These calculated values have been blurred a little, so none is exact

approximate HSE06 predicts that H at an interstitial site next to the C_O substitutional defect in monoclinic HfO2 has a fixed-charge binding energy for C_O(0) + H_i(+1) → C_O–H_i(+1) of 1.48 eV.